Machine-learning estimates, not calculations

## Au(001) on ZrO2(001) (tetragonal zirconia structure)
estimated r2SCAN+rVV10 results
remark: this method failed a lab check: a work of adhesion's change between two substrates
interfacial cleavage energy: 0.64 J m-2

## Fd-3m LiZn(100) on Fd-3m ZnRh2O4(100)
estimated r2SCAN+rVV10 results
remark: this method failed a lab check: work of separation
work of separation (WoS): 3.56 J m-2

## orthorhombic V2C(010) on a hexagonal NbGe2(10-10) substrate
estimated r2SCAN+rVV10 results
work of separation (WoS): 3.94 J m-2

## P42/nmc Nb4O5(100) on Fm-3m CdF2(110)
estimated r2SCAN+rVV10 results
remark: this method failed a lab check: work of separation
work of separation (WoS): 2.42 J m-2

## cubic NaI(110) on a tetragonal AgAlSe2(101) substrate
estimated r2SCAN+rVV10 results
work of separation (WoS): 0.49 J m-2

## cubic Cs2SnCl6(110) on a rhombohedral LaAlO3(10-14) substrate
estimated r2SCAN+rVV10 results
work of separation (WoS): 0.39 J m-2

## orthorhombic SnWO4(010) on an orthorhombic Gd3GaO6(110) substrate
estimated r2SCAN+rVV10 results
work of separation (WoS): 0.84 J m-2

## tetragonal Dy2O2Te(101) on a tetragonal Bi2O2Te(101) substrate
estimated r2SCAN+rVV10 results
work of separation (WoS): 1.39 J m-2

## orthorhombic Zr3AlN(021) on an orthorhombic TiB(001) substrate
estimated r2SCAN+rVV10 results
work of separation (WoS): 4.51 J m-2

## hexagonal ZrTe(10-11) on a trigonal PdTe2(0001) substrate
estimated r2SCAN+rVV10 results
work of separation (WoS): 1.93 J m-2

## monoclinic TaSb2(20-1) on a cubic Cu(110) substrate
estimated r2SCAN+rVV10 results
work of separation (WoS): 2.2 J m-2

## Pm-3m VTc(100) on C2/m Ti8Se3(20-1)
estimated r2SCAN+rVV10 results
work of separation (WoS): 5.29 J m-2

## cubic Pd(111) on an orthorhombic BeO2H2(101) substrate
estimated r2SCAN+rVV10 results
remark: this method failed a lab check: work of separation
work of separation (WoS): 0.64 J m-2

## cubic HgPo(110) on a tetragonal BaTiO3(210) substrate
estimated r2SCAN+rVV10 results
remark: this method failed a lab check: work of separation
work of separation (WoS): 0.8 J m-2

## rhombohedral Ni3Se2(01-12) on a cubic Co2MnGe(110) substrate
estimated r2SCAN+rVV10 results
work of separation (WoS): 2.41 J m-2

## cubic Pt(111) on a tetragonal YSi2(101) substrate
estimated r2SCAN+rVV10 results
work of separation (WoS): 4.22 J m-2

## hexagonal NbAu2(10-11) on a cubic ZrRu(110) substrate
estimated r2SCAN+rVV10 results
work of separation (WoS): 3.93 J m-2

## Li(110) deposited on Y2SiO5(−111)
estimated r2SCAN+rVV10 results
remark: this method failed a lab check: a work of adhesion's change between two substrates
interfacial cleavage energy: 1.22 J m-2

## cubic AlP(111)A on a cubic GaAs(111)B substrate
estimated r2SCAN+rVV10 results
work of separation (WoS): 2.7 J m-2

## Cmcm TaB(111) on Fm-3m LaS(100)
estimated r2SCAN+rVV10 results
work of separation (WoS): 1.77 J m-2

## P42/n Nb3Si(110) on Fd-3m LuIr2(110)
estimated r2SCAN+rVV10 results
work of separation (WoS): 5.61 J m-2

## Nb(110) deposited on VN(110)
estimated r2SCAN+rVV10 results
remark: this method has passed no lab check, and failed one on pairs that react
interfacial cleavage energy: 4.3 J m-2

## cubic MgO(100) on a rhombohedral Bi2Se3(0001) substrate
estimated r2SCAN+rVV10 results
work of separation (WoS): 0.33 J m-2

## Pnnm RuP2(001) on P63/mmc LiNbO2(0001)
estimated r2SCAN+rVV10 results
work of separation (WoS): 1.04 J m-2